Q: What does ML-r²SCAN with HSE06 band edges give for an O vacancy (V_O) in CdH20C24O12 in Fd-3m, no. 227 (under the most favorable growth conditions for the defect) (remark: further charges may be stable)?
A: The formation energy with Fermi level in mid gap is 1.84 eV.

Task: estimate the ML-r²SCAN with HSE06 band edges result for substitutional Ce on the Ca site (Ce_Ca) in CaMgS2 in Pmmn, no. 59 (under the most favorable growth conditions for the defect) (remark: further charges may be stable).
Answer: formation energy with Fermi level in mid gap -0.41 eV

Q: What does ML-r²SCAN+rVV10 with HSE06 band edges give for a native Bi interstitial (Bi_i) in Bi2S3 in Amm2, no. 38 (under the most favorable growth conditions for the defect) (remark: further charges may be stable)?
A: The formation energy with Fermi level in mid gap is -0.27 eV.

Task: estimate the ML-r²SCAN with HSE06 band edges result for substitutional Ho on the Sr site (Ho_Sr) in OSr in Fm-3m, no. 225 (under the most favorable growth conditions for the defect) (remark: further charges may be stable).
Answer: formation energy with Fermi level in mid gap -1.53 eV

Q: What does ML-r²SCAN with HSE06 band edges give for substitutional F on the Se site (F_Se) in CuGaSSe in I212121, no. 24 (under the most favorable growth conditions for the defect) (remark: further charges may be stable)?
A: The formation energy with Fermi level in mid gap is 1.54 eV.

Q: What does ML-r²SCAN+rVV10 with HSE06 band edges give for substitutional Nb on the W site (Nb_W) in Te2W in P63/mmc, no. 194 (under the most favorable growth conditions for the defect) (remark: further charges may be stable)?
A: The formation energy with Fermi level in mid gap is -0.15 eV.

Q: What does ML-r²SCAN+rVV10 with HSE06 band edges give for a native Se interstitial (Se_i) in Na3Se4V in I-42m, no. 121 (under the most favorable growth conditions for the defect) (remark: further charges may be stable)?
A: The formation energy with Fermi level in mid gap is 0.73 eV.

Q: What does ML-r²SCAN with HSE06 band edges give for substitutional Sn on the In site (Sn_In) in GaInLi2S4 in P-1, no. 2 (under the most favorable growth conditions for the defect) (remark: further charges may be stable)?
A: The formation energy with Fermi level in mid gap is 0.27 eV.

Q: What does ML-r²SCAN with HSE06 band edges give for substitutional P on the Ge site (P_Ge) in GeO in I4/m, no. 87 (under the most favorable growth conditions for the defect) (remark: further charges may be stable)?
A: The formation energy with Fermi level in mid gap is 1.63 eV.

Q: What does ML-r²SCAN+rVV10 with HSE06 band edges give for a native In interstitial (In_i) in CsIn4Na3Te8 in P4/mcc, no. 124 (under the most favorable growth conditions for the defect) (remark: further charges may be stable)?
A: The formation energy with Fermi level in mid gap is 0.89 eV.

Q: What does ML-r²SCAN with HSE06 band edges give for Nb on C's site in C15H6CuN7S in Pmn21 (in the growth that favours it most) (remark: further charges may be stable)?
A: The formation energy with Fermi level in mid gap is 4.94 eV.

Q: What does an ML model of the study of a defect (r²SCAN+rVV10, against HSE06's band edges) give for a H interstitial defect (H_i) in As2OTe2 in R-3m, no. 166 (remark: further charges may be stable)?
A: The defect's formation energy in mid-gap, under the growth that favours it is 1.22 eV.

Task: estimate the ML-r²SCAN with HSE06 band edges result for P on S's site in PtS in P42/m (in the growth that favours it most) (remark: further charges may be stable).
Answer: formation energy with Fermi level in mid gap 0.85 eV

Task: estimate the ML-r²SCAN+rVV10 with HSE06 band edges result for a Se vacancy (V_Se) in S2ScSe3Tl3 in Pc, no. 7 (under the most favorable growth conditions for the defect) (remark: further charges may be stable).
Answer: formation energy with Fermi level in mid gap 0.57 eV

Task: estimate the ML-r²SCAN with HSE06 band edges result for substitutional Mg on the Ti site (Mg_Ti) in O16Sn7Ti in Immm, no. 71 (under the most favorable growth conditions for the defect) (remark: further charges may be stable).
Answer: formation energy with Fermi level in mid gap 2.33 eV

Task: estimate the ML-r²SCAN+rVV10 with HSE06 band edges result for substitutional Se on the Bi site (Se_Bi) in BiLi3 in Fm-3m, no. 225 (under the most favorable growth conditions for the defect) (remark: further charges may be stable).
Answer: formation energy with Fermi level in mid gap 0.94 eV

Task: estimate the ML-r²SCAN with HSE06 band edges result for substitutional O on the N site (O_N) in CaMoN2 in P63/mmc, no. 194 (under the most favorable growth conditions for the defect) (remark: further charges may be stable).
Answer: formation energy with Fermi level in mid gap 1.15 eV

Q: What does ML-r²SCAN with HSE06 band edges give for substitutional Cl on the O site (Cl_O) in Al2BaO7Sb2 in R32, no. 155 (under the most favorable growth conditions for the defect) (remark: further charges may be stable)?
A: The formation energy with Fermi level in mid gap is 1.72 eV.

Task: estimate the ML model of the study of a defect (r²SCAN+rVV10, against HSE06's band edges) result for Ir on S's site in AlSBr in Pca21 (remark: further charges may be stable).
Answer: defect's formation energy in mid-gap, under the growth that favours it 2.55 eV

Task: estimate the ML model of the study of a defect (r²SCAN, against HSE06's band edges) result for substitutional Te on the As site (Te_As) in As4BeCdSi2 in I-4, no. 82 (remark: further charges may be stable).
Answer: defect's formation energy in mid-gap, under the growth that favours it 1.09 eV

Q: What does ML-r²SCAN+rVV10 with HSE06 band edges give for N on Se's site in GeSeS in P21/c (in the growth that favours it most) (remark: further charges may be stable)?
A: The formation energy with Fermi level in mid gap is 2.85 eV.

Task: estimate the ML-r²SCAN with HSE06 band edges result for a Se vacancy (V_Se) in P2Pb2Se6 in P21/c, no. 14 (under the most favorable growth conditions for the defect) (remark: further charges may be stable).
Answer: formation energy with Fermi level in mid gap 0.57 eV

Q: What does ML-r²SCAN+rVV10 with HSE06 band edges give for substitutional vanadium on the Zn site in CdSTe4Zn4 in Imm2, no. 44 (under the most favorable growth conditions for the defect) (remark: further charges may be stable)?
A: The formation energy with Fermi level in mid gap is 1.32 eV.

Task: estimate the ML-r²SCAN+rVV10 with HSE06 band edges result for a Te vacancy (V_Te) in Ag2GeHgSeTe3 in Cm, no. 8 (under the most favorable growth conditions for the defect) (remark: further charges may be stable).
Answer: formation energy with Fermi level in mid gap 1.44 eV

Task: estimate the ML-r²SCAN with HSE06 band edges result for substitutional Mg on the Na site (Mg_Na) in NaO3P in P-1, no. 2 (under the most favorable growth conditions for the defect) (remark: further charges may be stable).
Answer: formation energy with Fermi level in mid gap 0.52 eV

Task: estimate the ML-r²SCAN with HSE06 band edges result for a Ca-on-Pb antisite defect (Ca_Pb) in CaO2Pb in Pnma, no. 62 (under the most favorable growth conditions for the defect) (remark: further charges may be stable).
Answer: formation energy with Fermi level in mid gap 0.66 eV

Q: What does an ML model of the study of a defect (r²SCAN+rVV10, against HSE06's band edges, with one trapped carrier's self-interaction removed) give for substitutional Te on the I site (Te_I) in AgI3Li2 in Cmc21, no. 36 (remark: further charges may be stable)?
A: The defect's formation energy in mid-gap, under the growth that favours it is 0.89 eV.

Q: What does ML-r²SCAN with HSE06 band edges give for Al on S's site in InGeS in P3m1 (in the growth that favours it most) (remark: further charges may be stable)?
A: The formation energy with Fermi level in mid gap is 2.46 eV.

Q: What does ML-r²SCAN with HSE06 band edges give for interstitial Ba in BaHg2As2 in I41/amd (in the growth that favours it most) (remark: further charges may be stable)?
A: The formation energy with Fermi level in mid gap is 1.99 eV.

Task: estimate the ML-r²SCAN with HSE06 band edges result for a native Sr interstitial (Sr_i) in CaSi2Sr3 in Ibam, no. 72 (under the most favorable growth conditions for the defect) (remark: further charges may be stable).
Answer: formation energy with Fermi level in mid gap 1.20 eV

Task: estimate the ML-r²SCAN with HSE06 band edges result for substitutional Br on the O site (Br_O) in O3PbTi in P4mm, no. 99 (under the most favorable growth conditions for the defect) (remark: further charges may be stable).
Answer: formation energy with Fermi level in mid gap 1.91 eV

Q: What does ML-r²SCAN with HSE06 band edges give for a Ga-on-Ba antisite defect (Ga_Ba) in BaGa4O7 in Pmn21, no. 31 (under the most favorable growth conditions for the defect) (remark: further charges may be stable)?
A: The formation energy with Fermi level in mid gap is 1.77 eV.